Estimates, from a fitted model

The room-temperature ML-estimated bulk modulus in DyO3Rh (Pnma) is 202 GPa.
The room-temperature ML-estimated bulk modulus in LuSbAu2 is 104 GPa.